Estimates, from a fitted model

ML-estimated polycrystalline shear modulus [GPa]
Sn$_2$Se$_3$: 14.6
ZrSiS4: 24.5
Sc$_2$ZnF$_8$: 39.6
Rh$_{0.05}$Ni$_{0.95}$C$_{0.97}$: 90
ScSi$_3$: 70
BiCo4P: 52
Cu2Ga0.02Ge0.98Se3: 22.8
GdScSn: 39.9
NbRhMg (Fm$\bar{3}$m): 46.3
Ru$_{0.95}$Ni$_{0.05}$: 177
La$_7$Rh$_{16}$: 44.0
Co$_{0.95}$Si$_{0.05}$: 79
DyHO$_{1.9}$S$_{0.1}$: 48.9
Cs$_2$Tl$_2$S$_3$O$_{13}$: 14.8
Rb$_6$PrVW$_6$O$_{25}$: 23.6
Ba$_3$Al$_2$(HfO$_4$)$_3$: 82
Er$_{0.98}$Pr$_{0.02}$: 28.1
TiCO$_4$: 34.1
Sc$_2$CoTeO$_6$: 54
Zr2Ni0.05Fe0.95: 24.0
ErMnSi: 62
Nb2SnO: 56
TlPdF3: 18.8
Mn$_2$Si$_{0.98}$C$_{0.02}$O$_4$: 52